Rough figures, taken from calculations and perturbed at random.

[approximate r2SCAN+rVV10] The interface separation energy for the orthorhombic RuSb₂ (110)/rhombohedral RbHoSe₂ (101̄4) interface is about 0.2 J m⁻².
If approximate r2SCAN+rVV10 is used for the rhombohedral NaYS₂ (101̄4)/cubic SiGe (110) interface, the resulting interface separation energy is about 0.67 J m⁻².
In the case of Immm V3B4(112) on P-3m1 CaMg2Bi2(0001) (remark: this method failed a lab check: work of separation), the interface separation energy from approximate r2SCAN+rVV10 is about 2.07 J m⁻².
[approximate r2SCAN+rVV10] The work of interfacial separation per unit area for Pb(111) on N-ended Ta2N(11−21) (ε-Fe2N structure) is 0.3 J m⁻².
Turning to the hexagonal Ta₅N₆ (0001)/cubic LaMg₂ (111) interface, the approximate r2SCAN+rVV10 interface separation energy amounts to about 2.61 J m⁻².
Approximate r2SCAN+rVV10 predicts the interface separation energy for Pnma SrSnO3(010) on P42/nmc HfO2(001) to be 2.05 J m⁻².
The interface separation energy that approximate r2SCAN+rVV10 assigns to Im-3m W(100) on P-421m AgYTe2(001) (remark: this method failed a lab check: work of separation) is about 3.2 J m⁻².
In approximate r2SCAN+rVV10, the interface separation energy associated with F-43m BeS(110) on F-43m SiGe(110) is about 0.4 J m⁻².
This section concerns the face-centered cubic Al (100)/orthorhombic TiP₂S₆ (100) interface (remark: this method failed a lab check: work of separation), whose interface separation energy in approximate r2SCAN+rVV10 is 0.76 J m⁻².
